Estimates for ideal, clean interfaces

lanthanum monotelluride (100) [Fm3̄m]/gallium nitride (111)A [F4̄3m]
functional: ML-estimated r²SCAN+rVV10
remark: this method failed a lab check: work of separation
work of separation: 2.3 J/m²

ruthenium (101̄0) [P6₃/mmc]/trinickel diselenide (101̄1) [R32]
functional: ML-estimated r²SCAN+rVV10
work of separation: 3 J/m²

Nb₅Se₄ (100) [I4/m]/rubidium azide (112) [I4/mcm]
functional: ML-estimated r²SCAN+rVV10
remark: this method failed a lab check: work of separation
work of separation: 0.3 J/m²

manganese aluminum (001) [P4/mmm]/trinickel phosphide (110) [I4̄]
functional: ML-estimated r²SCAN+rVV10
work of separation: 3.4 J/m²

mercury polonide (100) [Fm3̄m]/SrGa₄ (103) [I4/mmm]
functional: ML-estimated r²SCAN+rVV10
work of separation: 1.1 J/m²

dimolybdenum boride (001) [I4/mcm]/Pt₂Si₃ (101̄0) [P6₃/mmc]
functional: ML-estimated r²SCAN+rVV10
work of separation: 3.8 J/m²

V₃B₂ (100) [P4/mbm]/terbium arsenide (100) [Fm3̄m]
functional: ML-estimated r²SCAN+rVV10
work of separation: 2.8 J/m²

film of zirconium (0001) on Mo-ended molybdenum diboride (0001)
functional: ML-estimated r²SCAN+rVV10
remark: this method has passed no lab check, and failed one on pairs that react
work of separation: 4.1 J/m²